Machine-learning estimates, not calculations

With surrogate HSE06, we obtain for substitutional B on the Ga sublattice beside Ag replacing a Ga atom in crystalline InGaZnO4, with Ga and Zn ordered in rows a binding energy (positive if they attract) (between neutral defects) of 0.63 eV.